The following values are all machine-learning estimates of the named functional's results, rather than calculations or measurements. Some random noise has been added.

Here the relaxed work of separation for Au(111) on TiN(001) (rock salt structure) with S at 0.58 monolayer coverage where the two meet (remark: not checked against measurements) is given by ML-estimated r2SCAN as about 0.7 J/m2.
Note on V-ended V3Si(001) (A15 structure) coated with Mg(0001), with 7.3e14 Al atoms per square centimetre at the boundary (remark: not checked against measurements): work of separation after relaxation with ML-estimated r2SCAN is 1.63 J/m2.
Using ML-estimated r2SCAN+rVV10, we find that the relaxed work of separation for the interface between Rh(111) and β-gallia-type Ga2O3(100) containing 7.6 atoms/nm² of Cl (remark: this method failed a lab check: a work of adhesion's change between two substrates) is about 0.30 J/m2.
The ML-estimated r2SCAN+rVV10 functional places the impurity-modified work of separation for the Na(110)/SnO(001) (litharge structure) boundary decorated with 7.8e14 Si atoms per square centimetre (remark: this method failed a lab check: a work of adhesion's change between two substrates) at 0.34 J/m².
In the ML-estimated r2SCAN description of the Al(111)/CrB-type TaB(111) junction incorporating 2.5 atoms of S per square nanometre (remark: not checked against measurements), the relaxed work of separation (cost per unit area of detaching the film, with the impurity on the more favourable face) is 1.65 J/m2.
We report the ML-estimated r2SCAN+rVV10 relaxed work of separation (impurity left on the energetically preferred surface) for the Cu3Au(111)/Al-ended Ti2AlN(0001) (211 MAX structure) stack with Ti at 11.1 atoms per nm² between the layers (remark: this method has passed no lab check, and failed one on pairs that react) as 3.59 J/m².
We report the ML-estimated r2SCAN relaxed separation energy per unit area for a film of Pd(001) on C-ended tungsten carbide-type WC(0001) with P at 0.83 monolayer coverage at the interface (remark: not checked against measurements) as about 2.93 J/m².
